## Mn-Ba-Ga compound Mn$_{2}$BaGa (space group P4/mmm, #123)
ML-r2SCAN meta-GGA results
bulk modulus (K): 36 GPa

## SrMnTl (space group P63/mmc)
ML-r2SCAN meta-GGA results
bulk modulus (K): 37 GPa

## LaGe6SbSe2S7 (space group Fdd2)
ML-r²SCAN+rVV10 results
bulk modulus (K): 29 GPa

## letovicite (N$_{3}$H$_{13}$S$_{2}$O$_{8}$)
ML-r²SCAN+rVV10 results
bulk modulus (K): 26 GPa

## SrV$_{2}$GeAsIr$_{4}$Rh$_{2}$ (space group P$\bar{4}$m2, #115)
ML-r2SCAN meta-GGA results
bulk modulus (K): 175 GPa

## La-Mg-Sn-Cu compound La$_{2}$MgSnCu (space group P4/mmm, #123)
ML-r2SCAN meta-GGA results
bulk modulus (K): 53 GPa

## Sn-Mo compound SnMo$_{3}$ (space group Immm, #71)
ML-r2SCAN meta-GGA results
bulk modulus (K): 220 GPa

## Nb-Sn compound Nb$_{7}$Sn$_{4}$ (space group C2/m, #12)
ML-r2SCAN meta-GGA results
bulk modulus (K): 152 GPa

## CPt$_{2}$S$_{6}$ (space group C2/m, #12)
ML-r²SCAN+rVV10 results
bulk modulus (K): 23 GPa

## MgNiGe$_{2}$ (magnesium nickel germanide) (space group Cmcm, #63)
ML-r2SCAN meta-GGA results
bulk modulus (K): 95 GPa

## NaInSnS$_{3}$ (sodium indium tin sulfide) (space group Cmcm, #63)
ML-r2SCAN meta-GGA results
bulk modulus (K): 34 GPa

## Mn-Ru-Pt-Al compound MnRuPtAl (space group F$\bar{4}$3m, #216)
ML-r2SCAN meta-GGA results
bulk modulus (K): 208 GPa

## Y4Rh3Zn (space group Pmmm)
ML-r2SCAN meta-GGA results
bulk modulus (K): 99 GPa

## Sr17Ca3Sc2Zn (space group P4/mmm)
ML-r2SCAN meta-GGA results
bulk modulus (K): 15 GPa

## Lu$_{5}$Sc$_{2}$O$_{2}$ (lutetium scandium oxide) (space group Pna2$_{1}$, #33)
ML-r2SCAN meta-GGA results
bulk modulus (K): 74 GPa

## Ca$_{2}$LaZr$_{3}$N$_{6}$ (calcium lanthanum zirconium nitride) (space group C2/m, #12)
ML-r2SCAN meta-GGA results
bulk modulus (K): 177 GPa

## PdHfF$_{6}$ (palladium hafnium fluoride) (space group P$\bar{3}$1c, #163)
ML-r2SCAN meta-GGA results
bulk modulus (K): 25 GPa

## FeCr$_{3}$O$_{4}$ (iron chromium oxide) (space group P$\bar{1}$, #2)
ML-r2SCAN meta-GGA results
bulk modulus (K): 154 GPa

## RhPd$_{3}$As$_{2}$ (rhodium palladium arsenide) (space group Fm$\bar{3}$m, #225)
ML-r2SCAN meta-GGA results
bulk modulus (K): 166 GPa

## Ni-Sn-Cu compound NiSnCu (space group F$\bar{4}$3m, #216)
ML-r2SCAN meta-GGA results
bulk modulus (K): 127 GPa

## Fe3Al5 (space group Cmmm)
ML-r2SCAN meta-GGA results
bulk modulus (K): 121 GPa

## Ga$_{6}$SiNi$_{12}$Au$_{7}$ (space group C2/m, #12)
ML-r2SCAN meta-GGA results
bulk modulus (K): 171 GPa

## LuRuO2 (space group R-3m)
ML-r2SCAN meta-GGA results
bulk modulus (K): 176 GPa

## LuScC (lutetium scandium carbide) (space group R3m, #160)
ML-r2SCAN meta-GGA results
bulk modulus (K): 75 GPa

## K$_{9}$MoO$_{4}$ (potassium molybdenum oxide) (space group I4/mcm, #140)
ML-r²SCAN+rVV10 results
bulk modulus (K): 12 GPa

## CaGe8Al4 (space group I4/mmm)
ML-r2SCAN meta-GGA results
bulk modulus (K): 68 GPa

## LiSr2OsO6 (space group P21/c)
ML-r2SCAN meta-GGA results
bulk modulus (K): 92 GPa

## Mg3AuIn (space group C2/m)
ML-r2SCAN meta-GGA results
bulk modulus (K): 53 GPa

## C$_{12}$H$_{10}$Nd$_{2}$O$_{16}$ (space group P$\bar{1}$, #2)
ML-r²SCAN+rVV10 results
bulk modulus (K): 45 GPa

## Hf3Ti2Ga3 (space group P63/mcm)
ML-r2SCAN meta-GGA results
bulk modulus (K): 125 GPa

## GdNbV$_{2}$SiN$_{2}$ (space group R$\bar{3}$m, #166)
ML-r2SCAN meta-GGA results
bulk modulus (K): 182 GPa

## La$_{4}$SnBiSe$_{2}$ (lanthanum tin bismuth selenide) (space group P2/m, #10)
ML-r²SCAN+rVV10 results
bulk modulus (K): 60 GPa